Machine-learning estimates, not calculations

Task: estimate the ML-HSE06 result for a C dopant on a P site complexed with the K interstitial (C_{P}–Kᵢ) in GaP.
Answer: binding energy (Fermi level at the conduction band minimum, energy released on pairing) 0.47 eV

Task: estimate the surrogate HSE06 result for a Sr dopant on a Hf site complexed with the Co interstitial (Sr_{Hf}–Coᵢ) in ferroelectric orthorhombic HfO₂ (remark: shallow levels aren't counted).
Answer: (0/+) charge transition level above the VBM 2.06 eV

Q: What does ML-HSE06 give for the C interstitial complexed with the Ni interstitial (Cᵢ–Niᵢ) in Si?
A: The binding energy (Cᵢ• + Niᵢ× → (Cᵢ–Niᵢ)•, energy released on pairing) is 0.73 eV.

Task: estimate the ML-predicted HSE06 result for a Si dopant on an O site complexed with a Ti dopant on a Sc site (Si_{O}–Ti_{Sc}) in cubic Sc₂O₃ (remark: shallow levels aren't counted).
Answer: (5+/7+) charge transition level above the VBM 1.87 eV

Q: What does estimated HSE06 give for Cl on N's site next to interstitial Ni in wurtzite GaN (P63mc)?
A: The binding energy (neutral pair from neutral constituents, energy released on pairing) is 0.33 eV.

Q: What does estimated r²SCAN give for diffusion of interstitial Sb in zinc-blende ZnS (+3 charge state)?
A: The migration barrier is 1.21 eV.

Q: What does surrogate HSE06 give for I migration by the interstitial mechanism in YOF (R-3m) (rhombohedral, charge -1)?
A: The migration barrier is 1.48 eV.

Q: What does ML-HSE06 give for P on Si's site next to interstitial Li in beta-Si3N4 (P63/m) (remark: shallow levels aren't counted)?
A: The (4-/2-) charge transition level above the VBM is 5.69 eV.

Q: What does ML-predicted r²SCAN give for diffusion of interstitial Ta in GaAs (+5 charge state)?
A: The migration barrier is 2.28 eV.

Q: What does surrogate HSE06 give for the Ni interstitial complexed with interstitial O (Niᵢ–Oᵢ) in baddeleyite (ZrO₂) (remark: shallow levels aren't counted)?
A: The (-/0) charge transition level above the VBM is 2.76 eV.

Task: estimate the ML-estimated r²SCAN result for vacancy-mediated Ni diffusion on the Si sublattice in 3C-SiC (neutral).
Answer: migration barrier 4.53 eV

Task: estimate the ML-estimated HSE06 result for diffusion of interstitial vanadium in rutile GeO₂ (+5 charge state).
Answer: migration barrier 1.08 eV

Q: What does ML-predicted HSE06 give for a C dopant on an Al site complexed with the Cu interstitial (C_{Al}–Cuᵢ) in corundum (Al₂O₃)?
A: The binding energy (C_{Al}• + Cuᵢ• → (C_{Al}–Cuᵢ)••, energy released on pairing) is 1.23 eV.

Q: What does estimated HSE06 give for interstitial C next to interstitial Co in CaF2 (Fm-3m) (remark: shallow levels aren't counted)?
A: The (+/2+) charge transition level below the CBM is 5.38 eV.

Task: estimate the surrogate HSE06 result for a vacancy of Zr next to interstitial Li in HfZrO4 (Pc) (an ordered alloy).
Answer: binding energy (V_{Zr}× + Liᵢ• → (V_{Zr}–Liᵢ)•, energy released on pairing) 1.71 eV

Q: What does surrogate HSE06 give for Al on Zn's site next to Mg on Zn's site in zinc-blende ZnSe (F-43m)?
A: The binding energy (Al_{Zn}• + Mg_{Zn}× → (Al_{Zn}–Mg_{Zn})•, energy released on pairing) is 0.07 eV.